Machine-learning estimates, not calculations

{"formula": "monoclinic hafnium oxide", "case": "I–Fe complex (I_{O}–Fe_{i})", "xc": "ML-estimated HSE06", "binding energy (positive if they attract) (between neutral defects) [eV]": 0.68}
{"formula": "A-type lanthanum oxide", "case": "F–Sr complex (F_{O}–Sr_{La})", "xc": "ML-HSE06", "remark": "shallow levels aren't counted", "transition level below conduction band (+1/0) [eV]": 4.86}
{"formula": "α-quartz SiO2", "sg": "P3221", "case": "B on Si's site next to interstitial Be", "xc": "ML-HSE06", "binding energy (positive if they attract) (Fermi level at the valence band's top) [eV]": 1.37}
{"formula": "rutile tin dioxide", "case": "Cd hopping between interstitial positions, q=+2", "xc": "ML-HSE06", "migration barrier [eV]": 0.25}